Formula  Symmetry  Theory  Result
Sc₃O₂Se₂  P2₁/m, no. 11  ML-r2SCAN meta-GGA  imaginary part of the dielectric constant due to interband transitions at 5 eV 6.61
C₄H₈N₁₀O₂  P1̄, no. 2  ML-r²SCAN+rVV10 shifted to the HSE06 gap  Abbe number 14.4